Learned estimates of DFT results (not first-principles results):

Formula, Functional, Interface energy [J/m²]
V₃Pt/AlGaN₂(000-1) stack, ML-DFT-r2SCAN, 0.91